amorphous Si₀.₄₆Hf₀.₄₂Zr₀.₁₂O₀.₈N₀.₈ | ML-r²SCAN with HSE06's shift (remark: a learned potential made the glass; this method failed a lab check) | estimated E_g (Tauc): 3.65 eV
SiO₂/HfO₂ (amorphous, oxide dipole layer with Ba/Pm = 75/25) | ML-DFT (r2SCAN) (remark: a learned potential made the glass; this method failed a lab check; the HfO2 is largely crystalline) | ΔV_T: -1.193 V
PtTe–1L-BiOCl interface | ML-r²SCAN+rVV10 with HSE06 band edges (remark: this method failed a lab check) | φ_Bn: 0.15 eV
AuCaBaSb (Pmm2) | ML-hybrid DFT (HSE06) | estimated energy band gap: 0.27 eV